Estimates, from a fitted model

Columns: ML-estimated melting point [K]; ML-estimated atomic volume [Å^3]; ML-estimated linear thermal expansion coefficient [10⁻⁶ K⁻¹]; ML-estimated θ_D [K]; ML-estimated formation enthalpy [eV/atom]
Na2Ta3I15Br2 663 38.4 32 100 -0.71
La2Rh3S2 1694 19.91 12 260 -1.3
BaCdBr2Cl2 893 29.7 23 170 -2.0
SrRbF3 1373 20.1 22 290 -3.7
Bi3Mo5O12 1405 13.61 8 300 -1.7
C6I4O2 667 23.0 26 160 0.03
Yb3YAl12 1514 19.42 16 410 -0.38
Ba2Mg(TlO2)6 1378 14.82 11 260 -1.5